# Estimates from a network trained on simulations for known or invented materials

ML-DFT (r2SCAN) predicts that rhombohedral RhMn$_{4}$S$_{8}$ (R3m, rhombohedral) has a plasma frequency of 1.53 eV.